Output of a DFT surrogate for materials that may not exist:

With ML-DFT (r2SCAN), we obtain for non-crystalline P-Ta-O (cation ratio P:Ta = 71:29) (remark: a learned potential made the glass) a static dielectric constant of 8.7.
Calculations on a-Nb-Ag (12 at.% Ag, balance Nb) with ML-r²SCAN+rVV10 (remark: a learned potential made the glass) yield a ΔE_form of 0.24 eV atom⁻¹.
With ML-DFT (r2SCAN), we obtain for Zn₁₆Y₂Si (R3m, rhombohedral) a modulus of rigidity (G) of 62 GPa.
Calculations on the (0001) MgBi₃ surface (R-3c, rhombohedral) with ML-DFT (r2SCAN) yield a work function φ of 4.11 eV.
With ML-r²SCAN+rVV10, we obtain for non-crystalline Lu-Ga-Bi-O (cation ratio Lu:Ga:Bi = 44:29:27) (remark: a learned potential made the glass) a density of 8.10 g/cm³.
Calculations on the (110) K₂SiH₆ surface (Fm-3m, cubic) with ML-DFT (r2SCAN) yield a γ_surf of 0.20 J/m2.
With ML-DFT (r2SCAN), we obtain for GaMn₄CuSe₈ (R3m, rhombohedral) an estimated band gap of 0.00 eV.
Calculations on Ta₉Y₄P₄S₇ (P-62m, hexagonal) with ML-DFT (r2SCAN) yield a modulus of rigidity (G) of 77 GPa.
With ML-DFT (r2SCAN), we obtain for the (210) ZrNi₈ surface (I4/mmm, tetragonal) a γ_surf of 2.37 J/m2.
With ML-r²SCAN+rVV10 with HSE06 band edges, we obtain for Os(0001) on SrSnO3(001) (orthorhombic perovskite structure) an n-type SBH of 0.41 eV.
With ML-G0W0 with spin-orbit coupling, we obtain for PbCa₃S₄ (P2/c, monoclinic) an estimated band gap of 3.35 eV.
With ML-HSE06 on a learned potential's paths, we obtain for oxygen vacancy (Vac_O) diffusion in Si₂B₃O₆N (R32, rhombohedral) (ion charge: -2, path: the easiest) a migration energy ΔEm of 1.31 eV.